These notes report only estimates from a machine-learned model of what the named methods would give, not calculations or measurements. Some random noise has been added.

Note on an interface between HfGe2 and Si(110) containing the sulfur interstitial (remark: an idealized interface): minimum segregation energy (interface minus semiconductor interior, at the most favourable site) with ML-DFT-r2SCAN is about -3.9 eV.
What does ML-DFT-r2SCAN give for the segregation energy (negative when the best interface site is more stable than a site inside the semiconductor) of interstitial molybdenum at the interface of SiGe(001) with an overlayer of Pt2Si (remark: an idealized interface)? about -0.2 eV.
The short answer is that the ML-DFT-r2SCAN bulk-to-interface transfer energy (dopant energy at the best interface site minus that in the semiconductor) for carbon occupying one Si site placed at the PdSn4-on-Si(110) interface (remark: an idealized interface) is about -0.9 eV.
Evaluating the interfacial segregation energy for one chromium atom in an interstitial position at the amorphous Tm0.7Al0.3O0.91N0.39/SiGe3(001) interface (remark: an idealized interface; a learned potential made the glass) with ML-DFT-r2SCAN gives about -4.55 eV.
